1. RaLa2Mo2O10 in Pmn21: ML-r2SCAN bulk modulus B_0 78 GPa
2. Ni5Zn2Ir in I4/mmm, tetragonal: ML-r2SCAN shear modulus G 87 GPa
3. (10-1) Be3Fe2NiSb2 surface in C2/m, monoclinic: ML-r2SCAN electron work function 4.5 eV
4. YB2 on a Ge(110) substrate: ML-r2SCAN interface energy 0.5 J m-2